Output of a DFT surrogate for possibly hypothetical materials (not first-principles results).

ML-r2SCAN+rVV10 with HSE06 band edges run on Ag3SbSe2S2 in C2, no. 5, V_Se center, under the most favorable growth conditions for the defect (remark: further charges may be stable) finished: formation energy ΔEf with the Fermi level at the center of the bandgap = 0.83 eV